Ca₃LaMn₈Pt₄ intermetallic in Cmcm, no. 63; ML-DFT (r2SCAN); phonon-limited resistivity at 300 K 79 μΩ cm
BaAu₅Sn₂ intermetallic in Immm, no. 71; ML-DFT (PBEsol); phonon-limited resistivity at 300 K 36.9 μΩ cm
Th2TcAl3 in P63/mmc; ML-DFT (r2SCAN); phonon-limited resistivity at 300 K 60 μΩ cm
strontium hafnium gallium silicide Sr₂HfGaSi₅ in Fddd, no. 70; ML-DFT (r2SCAN); phonon-limited resistivity at 300 K 52 μΩ cm
Ho4Ge3Te in Pmmm; ML-DFT (r2SCAN); phonon-limited resistivity at 300 K 31.4 μΩ cm
strontium indium selenide Sr₃InSe in Pm3̄m, no. 221; ML-DFT (r2SCAN); phonon-limited resistivity at 300 K 76 μΩ cm
yttrium scandium carbide Y₉Sc₂C₄ in Pnnm, no. 58; ML-DFT (r2SCAN); phonon-limited resistivity at 300 K 169 μΩ cm
SrPd5Au7 in Imm2; ML-DFT (PBEsol); phonon-limited resistivity at 300 K 11.3 μΩ cm
titanium zinc carbide Ti₇Zn₃C₄ in R3̄m, no. 166; ML-DFT (r2SCAN); phonon-limited resistivity at 300 K 42.1 μΩ cm
niobium germanide NbGe in I4̄, no. 82; ML-DFT (r2SCAN); phonon-limited resistivity at 300 K 84 μΩ cm
cerium cobalt germanide CeCoGe in P4/nmm, no. 129; ML-DFT (PBEsol); phonon-limited resistivity at 300 K 64 μΩ cm
zirconium carbide Zr₁₁C₈ in C2/m, no. 12; ML-DFT (r2SCAN); phonon-limited resistivity at 300 K 36.1 μΩ cm
Ta9Ru in Cmmm; ML-DFT (PBEsol); phonon-limited resistivity at 300 K 15.5 μΩ cm
Cr₄₇C₄₈S in P6̄2m, no. 189; ML-DFT (r2SCAN); phonon-limited resistivity at 300 K 24.9 μΩ cm
MnSn₁₄Ir₅Pt₇ intermetallic in Fm3̄m, no. 225; ML-PBEsol with spin–orbit coupling; phonon-limited resistivity at 300 K 41.9 μΩ cm
uranium iron tungsten oxide UFe₂W₃O₁₄ in P4/nmm, no. 129; ML-DFT (r2SCAN); phonon-limited resistivity at 300 K 88 μΩ cm
GeNiAg in P6̄2m, no. 189; ML-DFT (r2SCAN); phonon-limited resistivity at 300 K 16.8 μΩ cm
Fe₂B₂Pd₁₄Pt₉ in P1̄, no. 2; ML-DFT (PBEsol); phonon-limited resistivity at 300 K 26.8 μΩ cm
thorium technetium boride ThTc₂B₂ in R3̄, no. 148; ML-DFT (r2SCAN); phonon-limited resistivity at 300 K 79 μΩ cm
Ca3Y2Al7Zn3 in P4/mbm; ML-DFT (r2SCAN); phonon-limited resistivity at 300 K 40.5 μΩ cm
niobium vanadium silicide Nb₂V₃Si in P6₃/mmc, no. 194; ML-PBEsol with spin–orbit coupling; phonon-limited resistivity at 300 K 64 μΩ cm
titanium zirconium nitride Ti₂ZrN₃ in P3̄m1, no. 164; ML-DFT (PBEsol); phonon-limited resistivity at 300 K 18.5 μΩ cm
lanthanum cerium arsenide La₃CeAs₄ in Pm3̄m, no. 221; ML-DFT (r2SCAN); phonon-limited resistivity at 300 K 55 μΩ cm
AcTh₂Ru₃ intermetallic in Pmmn, no. 59; ML-PBEsol with spin–orbit coupling; phonon-limited resistivity at 300 K 42.2 μΩ cm